| crystal | symmetry | system | theory | result |
|---|---|---|---|---|
| YAgSe2 | P-42_1m, tetragonal | - | ML-r²SCAN shifted to the HSE06 gap | refractive index at 589 nm (along c) 3.03 |
| C20H12Mg3N2O12 | P-1, triclinic | - | ML-r²SCAN+rVV10 | mean sound speed 3.56 km/s |
| S6H8Se2O4 | P2_1/c, monoclinic | - | ML-r²SCAN + spin-orbit coupling | r2SCAN gap with the coupling 2.45 eV |
| BaCaGaF7 | P2_1/c, monoclinic | - | ML-r2SCAN meta-GGA | gap slope with pressure 73 meV/GPa |
| Mn2AlZn4Ga4Co5 | Cm, monoclinic | - | ML-r2SCAN meta-GGA | largest spin moment within a sphere 3.45 μB |
| MgBe4TeSe4 | I-4, tetragonal | temperature: 300 K | ML-r²SCAN+rVV10 | isochoric heat capacity 1.75 MJ/(m³ K) |
| Na2FeMn2O6 | C2/m, monoclinic | - | ML-r²SCAN+U shifted to the HSE06 gap | refractive index at 589 nm 2.22 |
| InGe2TaO8 | Cmcm, orthorhombic | - | ML-r²SCAN + spin-orbit coupling | r2SCAN gap with the coupling 2.71 eV |
| Sr4Bi2O (001) surface | I4/mmm, tetragonal | - | ML-r²SCAN+rVV10 | filled surface states above valence top 0.244 eV |
| CaTi2TeO8 | Cmmm, orthorhombic | - | ML-r2SCAN meta-GGA | elastic constant (C33) 408 GPa |
| LiCo3P2 | C2/m, monoclinic | - | ML-r2SCAN meta-GGA | daylight through a 10 nm film 26.0 % |
| Au7GeBi2 | Pc | - | ML-r2SCAN meta-GGA | absorption of a small sphere in water (700 to 1350 nm) 3.38 μm²/μm³ |